Q: What does ML-r2SCAN give for 4H-SiC(000-1) contacted by Mg2Au?
A: The γ_int is 1.7 J/m².

Q: What does ML-r2SCAN give for BeTe(110) contacted by YB12?
A: The γ_int is 1.7 J/m².